Estimated by a model fitted to DFT

Compound & System & Functional & Remark & (0/1+) donor level above the valence band [eV] \\
\hline
monoclinic hafnium oxide & O-site N paired with an O vacancy & ML-estimated DFT-HSE06 & shallow levels aren't counted & 4.04 \\